ML-r2SCAN meta-GGA gives Hf2Rh3Ir3 [Pmmm] a ρ of 17.0 g cm⁻³.
ML-r2SCAN meta-GGA gives Ga6SnAs4SSe4 [P1] a net magnetization of 0.000 μB/atom.